{"compound": "cubic Ni9Sn8Zr8", "space_group": "F-43m, #216", "method": "ML-r2SCAN meta-GGA", "ħω_p [eV]": 1.54}